| crystal | symmetry | functional | remark | estimated onset–gap separation (E_onset − E_gap) [eV] |
|---|---|---|---|---|
| Li2NpPS4 | P2/m | ML-r2SCAN shifted to the HSE06 gap | - | 0.175 |
| ZnNiC2N4 | Cmcm | ML-r2SCAN shifted to the HSE06 gap | - | 0.259 |
| C12H8O4 | P-1 | ML-r2SCAN+rVV10 shifted to the HSE06 gap | - | 0.111 |
| Ca4BiTe2I | I4/mmm | ML-r2SCAN+rVV10 shifted to the HSE06 gap | - | 0.198 |
| SrAuSnF7 | P-1 | ML-r2SCAN shifted to the HSE06 gap | - | 0.501 |
| thulium titanium oxide (TmTiO3) | P2_1/c | ML-r2SCAN+U shifted to the HSE06 gap | 4f levels left out | 0.147 |
| NaLaMg2I7Br | C2/m | ML-r2SCAN+rVV10 shifted to the HSE06 gap | - | 0.265 |
| francium beryllium indium fluoride (FrBe2InF8) | C2/m | ML-r2SCAN shifted to the HSE06 gap | - | 0.324 |
| Ca4Sc2Ni6Bi3As5O30 | Imm2 | ML-r2SCAN shifted to the HSE06 gap | - | 0.389 |
| Li4AlSbO6 | C2 | ML-r2SCAN shifted to the HSE06 gap | - | 0.208 |
| C2HN3PbS | Pbca | ML-r2SCAN shifted to the HSE06 gap + SOC | - | 0.067 |
| RbFrGa2Cl8 | R-3 | ML-r2SCAN shifted to the HSE06 gap + SOC | - | 0.099 |
| strontium chromium molybdenum oxide (Sr2CrMoO6) | I4/mmm | ML-r2SCAN+U shifted to the HSE06 gap | - | 1.584 |
| SrBa(SeN2)Br2 | Cmcm | ML-r2SCAN shifted to the HSE06 gap | - | 0.342 |
| K2Sr2B10O17(OH)2 | P-1 | ML-r2SCAN shifted to the HSE06 gap | - | 0.655 |
| BiAsO3 | P2_1/m | ML-r2SCAN+rVV10 shifted to the HSE06 gap | - | 0.374 |